Estimates for ideal, clean interfaces

crystal  theory  remark  work of separation [J/m²]
film of Ce(001) on YF3(111)  ML-predicted r²SCAN+rVV10  this method failed a lab check: a work of adhesion's change between two substrates  1
Pnma Cr3C2(001) on Cmcm Ta3N5(001)  ML-predicted r²SCAN+rVV10  this method failed a lab check: work of separation  3.4
R-3m B6As(10-11) on F-43m CdS(110)  ML-predicted r²SCAN+rVV10  -  1.7
R-3m SnSb2Te4(0001) on P42/nmc ZrO2(101)  ML-predicted r²SCAN+rVV10  -  0.3
cubic La(111)/RbNdS2(10-11) interface  ML-predicted r²SCAN+rVV10  this method failed a lab check: work of separation  0.8
Fm-3m Cu(111) on R-3m RbNdO2(0001)  ML-predicted r²SCAN+rVV10  this method failed a lab check: work of separation  0.5
film of Ca(111) on Ta2C(0001)  ML-predicted r²SCAN+rVV10  this method has passed no lab check, and failed one on pairs that react  2.2
Au(110)/Nb2B3(111) interface  ML-predicted r²SCAN+rVV10  -  2.9
Fd-3m ZnFe2O4(100) on Pnma YCuS2(100)  ML-predicted r²SCAN+rVV10  -  1.2
P63/mmc Sr(0001) on P4/nmm BiOF(001)  ML-predicted r²SCAN+rVV10  this method failed a lab check: work of separation  0.9
R-3m TlSbTe2(10-14) on Fm-3m CaF2(110)  ML-predicted r²SCAN+rVV10  -  0.3
P63mc Ru7B3(11-20) on Pnma Ru2Si(010)  ML-predicted r²SCAN+rVV10  -  4.9
CoAl(110) on ZrO2(210) (polar orthorhombic hafnia structure)  ML-predicted r²SCAN+rVV10  this method failed a lab check: a work of adhesion's change between two substrates  1.3
AlInAs2(100) [zincblende (110)]/Mg3P2(110) interface  ML-predicted r²SCAN+rVV10  -  1.8
ZrH2(101)/SrPd5(11-21) interface  ML-predicted r²SCAN+rVV10  -  2.7
LaSe(100)/HfGeO4(001) interface  ML-predicted r²SCAN+rVV10  this method failed a lab check: work of separation  1.9